- Nb$_4$GaN$_2$ (100) surface (No. 130): ML-RPBE adsorption energy of C by RPBE 1.11 eV
- La$_3$Fe (110) surface (No. 123): ML-r2SCAN adsorption energy of NH3 by r2SCAN -0.71 eV
- BaMg4Ga2Ag2 (R3m), (11-20) surface: ML-RPBE adsorption energy of C by RPBE 3.07 eV
- Y$_2$Cu$_4$SnGe$_3$ (110) surface (No. 107): ML-RPBE adsorption energy of OH by RPBE -1.08 eV
- Ba4Zn3NiAgOs (Pmm2), (010) surface: ML-RPBE adsorption energy of H by RPBE -0.45 eV
- Sc2Pt2CuZn (Ibam), (121) surface: ML-RPBE adsorption energy of N by RPBE -0.48 eV
- SrCu5P2 (R-3m), (01-12) surface: ML-BEEF-vdW, on RPBE's structures adsorption energy of O by BEEF-vdW -0.40 eV
- Sc$_2$Pd$_5$Sn (010) surface (No. 55): ML-BEEF-vdW, on RPBE's structures adsorption energy of H by BEEF-vdW -0.37 eV
- CaZrZn$_2$As$_2$ (10$\bar{1}$1) surface (No. 194): an ML model of the study of adsorption in HSE06+D4 (starting from r2SCAN's structures) adsorption energy of S by HSE06+D4 -2.27 eV
- Bi2Mg2O5 (P-3m1), (0001) surface: ML-r2SCAN adsorption energy of F by r2SCAN 1.22 eV
- AgYTe2 (I-42d), (110) surface: ML-RPBE adsorption energy of C by RPBE 4.62 eV
- Ru$_3$Si (112) surface (No. 62): ML-r2SCAN adsorption energy of H by r2SCAN -0.78 eV
- La$_2$Cu$_2$Ga (201) surface (No. 127): an ML model of the study of adsorption in HSE06+D4 (starting from r2SCAN+rVV10's structures) adsorption energy of H by HSE06+D4 -0.78 eV
- Mn2Be6Ga9Fe6Co3As9 (R-3m), (0001) surface: ML-r2SCAN adsorption energy of CO by r2SCAN -1.27 eV
- Ir4Ag5 (I4/mmm), (102) surface: ML-RPBE adsorption energy of O by RPBE 0.59 eV
- SrBa3Bi2 (C2/m), (100) surface: an ML model of the study of adsorption in HSE06+D4 (starting from r2SCAN's structures) adsorption energy of S by HSE06+D4 -3.10 eV
- Ni$_2$SbTe$_2$ (0001) surface (No. 194): ML-RPBE adsorption energy of N by RPBE 2.60 eV
- Pt$_2$ZrTa$_2$ (10$\bar{1}$1) surface (No. 194): ML-RPBE adsorption energy of Cl by RPBE -2.23 eV
- CuZn2CoS4 (I-42m), (001) surface: ML-RPBE adsorption energy of H by RPBE 0.18 eV
- Zr$_3$AlSi$_2$N (310) surface (No. 227): ML-RPBE adsorption energy of S by RPBE -2.67 eV
- TiMg$_{40}$Zn$_7$ (001) surface (No. 111): ML-RPBE adsorption energy of H by RPBE 0.01 eV
- Yb$_2$OsB$_6$ (111) surface (No. 55): an ML model of the study of adsorption in HSE06+D4 (starting from r2SCAN+rVV10's structures) adsorption energy of S by HSE06+D4 -2.87 eV
- CoPAs (100) surface (No. 14): ML-RPBE adsorption energy of C by RPBE 3.76 eV
- W5Nb4 (I4/mmm), (110) surface: ML-RPBE adsorption energy of C by RPBE 0.69 eV